amorphous 56.9In2O3·29.3WO3·5.7Ga2O3·8.1MgO
functional: ML-r2SCAN+rVV10
remark: a learned potential made the glass
ΔEf: -2.0 eV/atom

a-In52Sc4Ge28As16
functional: ML-r2SCAN+rVV10
remark: a learned potential made the glass
ΔEf: -0.1 eV/atom

a-Ge56As7Te19Se18
functional: ML-r2SCAN+rVV10
remark: a learned potential made the glass
ΔEf: 0.0 eV/atom

a-Mg0.71Ta0.29O0.873N0.374
functional: ML-r2SCAN+rVV10
remark: a learned potential made the glass
ΔEf: -2.4 eV/atom